Predictions of a model fitted to DFT for possibly hypothetical materials (not simulated directly):

We ran ML-DFT (r2SCAN) on Cu1 Ga1 P4 Si2 (space group I-4) and found that its electronic dielectric permittivity ε_el (r2SCAN meta-GGA) is 11.1.